We used a machine-learned model to estimate what the named method would give for every value below; these are not calculations or measurements. Some random noise has been added.

This section concerns a film of cobalt aluminide (110) on molybdenum diboride (01-12) with O at a dose of 9.3e14 cm^-2 at the interface (remark: not checked against measurements), whose interfacial work of separation in ML-predicted DFT-r2SCAN is 1.1 J/m2.
Method: ML-predicted DFT-HSE06; property: binding energy (neutral defects, isolated defects minus complex); structure: H on Ge's site next to Mn on Ge's site in diamond-cubic Ge (Fd-3m); value: 1.0 eV.
Next is a Cr–F defect pair (Cr_Ge–F_i) in germanium (Ge), where ML-predicted DFT-HSE06 puts the binding energy of the complex (neutral pair from neutral constituents, positive means attraction) at 1.30 eV.
Within the ML-predicted DFT-r2SCAN approximation, the relaxed separation work for gallium phosphate (01-12) covered first with S at 0.47 monolayer coverage and then with platinum(001) (remark: not checked against measurements) takes the value 0.1 J/m2.
In ML-predicted DFT-HSE06, the capture energy (drop in energy on adding one neutral interstitial to the neutral cluster) associated with interstitial C attached to the BiV complex in Si is 4.3 eV.
Within ML-predicted DFT-HSE06, the binding energy E$_{b}$ for neutral defects (positive if bound) for Al on Ge's site next to Sr on Ge's site in diamond-cubic Ge (Fd-3m) comes to about 0.66 eV.
